Neural-network predictions (not calculations):

Calculations on Mg1 Pt4 Si3 Sr2 (space group P-4m2) with ML-r2SCAN yield a bulk-to-shear modulus ratio of 3.88. With ML-r2SCAN, we obtain for P4 Pt4 Zr3 (space group Immm) a bulk-to-shear modulus ratio of 4.10. With ML-r2SCAN, we obtain for BaYTe2 (space group R-3m) a bulk-to-shear modulus ratio of 1.82. Calculations on H8 N2 O11 Se1 (space group P2<sub>1</sub>) with ML-r²SCAN+rVV10 yield a bulk-to-shear modulus ratio of 2.02. Calculations on Ag1 C1 N1 Sc2 (space group P4/mmm) with ML-r2SCAN yield a bulk-to-shear modulus ratio of 1.58. With ML-r2SCAN, we obtain for Li1 O2 Th1 (space group R-3m) a bulk-to-shear modulus ratio of 2.37. Calculations on Ag3 Al5 Au1 Cu1 Sb2 (space group P-4m2) with ML-r2SCAN yield a bulk-to-shear modulus ratio of 3.18. With ML-r2SCAN, we obtain for Sr2Si5N8 (space group Pmn21) a bulk-to-shear modulus ratio of 1.63. With ML-r2SCAN, we obtain for In2 Pt9 Sb1 (space group P4/mmm) a bulk-to-shear modulus ratio of 3.38. With ML-r2SCAN, we obtain for F3 N1 Sr3 (space group Pm-3m) a bulk-to-shear modulus ratio of 1.56. Calculations on Fe5 Mn2 O17 Si5 (space group P-1) with ML-r²SCAN+U yield a bulk-to-shear modulus ratio of 2.42. Calculations on Co3 Cu1 Sc3 Te2 (space group P-62m) with ML-r2SCAN yield a bulk-to-shear modulus ratio of 1.90.